In place of calculations or measurements, all entries below give a machine-learned model's estimate of what the named method would yield. Some random noise has been added.

The ML-predicted HSE06 total binding energy (energy released on assembling the neutral cluster from isolated neutral defects) for a cluster of one Te and one S substituted next to a vacancy in α-germanium is 4.50 eV.
For the attachment energy (one extra neutral interstitial joining a neutral cluster, positive if bound) of a single niobium interstitial bound to the In2V complex in diamond-cubic Ge (Fd-3m), ML-predicted HSE06 yields about 2.5 eV.
For Be on Ge's site next to interstitial H in zinc-blende SiGe (F-43m, an ordered alloy), the association energy (neutral pair from neutral constituents, positive = bound) at the ML-predicted HSE06 level of theory is 2.4 eV.
System: a defect pair of a cadmium substitutional and a calcium substitutional (Cd_Ge–Ca_Ge) in Ge; functional: ML-predicted HSE06; Eb (neutral pair from neutral constituents, energy cost of separating the pair): 1.23 eV.
For a system consisting of a vacancy decorated with one B and three Zn on adjacent substitutional sites in diamond-cubic Ge (Fd-3m), the ML-predicted HSE06 full dissociation energy (cost of separating the cluster into a vacancy and individual dopants, all neutral) is 2.7 eV.
This section concerns an interstitial nitrogen atom held at a vacant site bordered by three P in substitutional positions in germanium (Ge), whose interstitial binding energy (relative to the existing neutral cluster and a distant neutral interstitial, positive if bound) in ML-predicted HSE06 is 2.3 eV.
For the binding energy (positive if they attract) (between neutral defects) of a complex of Sr on the Si site and F on the Ge site in zinc blende Si0.5Ge0.5 (modeled as an ordered alloy), ML-predicted HSE06 yields 3.8 eV.
The ML-predicted HSE06 number for the pair binding energy (positive = bound) for neutral defects of the ruthenium-strontium pair (Ru$_{\mathrm{Si}}$–Sr$_{\mathrm{Si}}$) in zinc-blende Si$_{0.5}$Ge$_{0.5}$ (compositionally ordered alloy) is 0.7 eV.
This section concerns Pt at an interstitial site complexed with a substitutional F atom in silicon-I, whose Eb for neutral pair from neutral constituents (positive means attraction) in ML-predicted HSE06 is about 3.4 eV.
Our ML-predicted HSE06 estimate of the incremental interstitial binding energy for a dopant-vacancy complex of composition Ga4V in Ge after capturing the C_i defect (remark: all defects neutral) is 5.1 eV.
In the case of Te on Ge's site next to interstitial Al in diamond-cubic Ge (Fd-3m), the binding energy (positive if they attract) (between neutral defects) from ML-predicted HSE06 is 0.5 eV.
If you need the binding energy of the added interstitial for silver at an interstitial site held at a cluster of four P substituted next to a vacancy in Ge (germanium) (remark: all defects neutral), ML-predicted HSE06 gives 3.6 eV.
Within ML-predicted HSE06, the binding energy (positive if they attract) (between neutral defects) for a defect pair of a La substitutional and the C interstitial (La_Si–Cᵢ) in Si-I comes to 1.6 eV.
